Machine-learning estimates, not calculations

- SrCuAs(0001) [P6<sub>3</sub>/mmc] on top of GaSb(111)A [F-43m]: estimated r²SCAN+rVV10 work of separation per unit area 1.09 J/m2
- Hf<sub>3</sub>Al<sub>3</sub>C<sub>5</sub>(0001) [P6<sub>3</sub>/mmc] on top of La(0001) [P6<sub>3</sub>/mmc]: estimated r²SCAN+rVV10 work of separation per unit area 2.45 J/m2
- FePt(001) [P4/mmm] on top of Bi<sub>3</sub>Se<sub>4</sub>(0001) [R-3m]: estimated r²SCAN+rVV10 work of separation per unit area 2.57 J/m2
- CuCl(110) [F-43m] on top of GaF<sub>3</sub>(01-12) [R-3c]: estimated r²SCAN+rVV10 work of separation per unit area 0.49 J/m2
- NbB(001) [Cmcm] on top of TaBO<sub>4</sub>(110) [I4<sub>1</sub>/amd]: estimated r²SCAN+rVV10 (remark: this method failed a lab check: work of separation) work of separation per unit area 1.81 J/m2
- P63/mmc Sr(0001) on P-3m1 CaZn2As2(0001): estimated r²SCAN+rVV10 (remark: this method failed a lab check: work of separation) work of separation per unit area 1.55 J/m2
- CuCl(100) [F-43m] on top of CaMg<sub>2</sub>As<sub>2</sub>(0001) [P-3m1]: estimated r²SCAN+rVV10 work of separation per unit area 1.05 J/m2
- CdSe(10-10) [P6<sub>3</sub>mc] on top of MgV<sub>2</sub>O<sub>6</sub>(10-1) [C2/m]: estimated r²SCAN+rVV10 work of separation per unit area 0.36 J/m2
- PdSi(101) [Pnma] on top of La<sub>2</sub>O<sub>2</sub>S(0001) [P-3m1]: estimated r²SCAN+rVV10 (remark: this method failed a lab check: work of separation) work of separation per unit area 1.08 J/m2
- LaS(100) [Fm-3m] on top of ScS(100) [Fm-3m]: estimated r²SCAN+rVV10 work of separation per unit area 0.63 J/m2
- P63/mmc TiSe(10-10) on Ccce AuSn4(010): estimated r²SCAN+rVV10 work of separation per unit area 0.85 J/m2
- MgF<sub>2</sub>(100) [P4<sub>2</sub>/mnm] on top of NaHF<sub>2</sub>(01-12) [R-3m]: estimated r²SCAN+rVV10 work of separation per unit area 0.58 J/m2
- FeNi<sub>3</sub>(111) [Pm-3m] on top of InF<sub>3</sub>(0001) [R-3c]: estimated r²SCAN+rVV10 (remark: this method failed a lab check: work of separation) work of separation per unit area 1.05 J/m2
- TaN(10-10) [P-6m2] on top of CuSe<sub>2</sub>(010) [Pnnm]: estimated r²SCAN+rVV10 work of separation per unit area 0.4 J/m2
- ZnSe(110) [F-43m] on top of Li<sub>2</sub>O(111) [Fm-3m]: estimated r²SCAN+rVV10 work of separation per unit area 0.27 J/m2
- interface between Al<sub>3</sub>Sc(111) and PbF<sub>2</sub>(111): estimated r²SCAN+rVV10 (remark: this method failed a lab check: a work of adhesion's change between two substrates) interface separation energy 1 J/m2
- NbSi<sub>2</sub>(10-11) [P6<sub>2</sub>22] on top of La<sub>2</sub>O<sub>2</sub>Te(101) [I4/mmm]: estimated r²SCAN+rVV10 (remark: this method failed a lab check: work of separation) work of separation per unit area 0.87 J/m2
- I-42d CuInS2(110) on Pnnm InS(100): estimated r²SCAN+rVV10 work of separation per unit area 0.62 J/m2
- TiH<sub>2</sub>(101) [I4/mmm] on top of In<sub>6</sub>WO<sub>12</sub>(0001) [R-3]: estimated r²SCAN+rVV10 (remark: this method failed a lab check: work of separation) work of separation per unit area 1.77 J/m2
- Pm-3m SrHg(111) on Fm-3m Rb2O(111): estimated r²SCAN+rVV10 (remark: this method failed a lab check: work of separation) work of separation per unit area 0.59 J/m2
- LaCu<sub>2</sub>(0001) [P6/mmm] on top of AlSb(111)A [F-43m]: estimated r²SCAN+rVV10 (remark: this method failed a lab check: work of separation) work of separation per unit area 1.96 J/m2
- Pm-3m BaMoO3(111) on Fm-3m InTe(111): estimated r²SCAN+rVV10 work of separation per unit area 1.7 J/m2
- Fm-3m TaN(100) on P-3m1 SnS2(0001): estimated r²SCAN+rVV10 (remark: this method failed a lab check: work of separation) work of separation per unit area 1.61 J/m2
- hexagonal BaNiO3(10-10)/trigonal AlPO4(10-10) stack: estimated r²SCAN+rVV10 work of separation per unit area 0.39 J/m2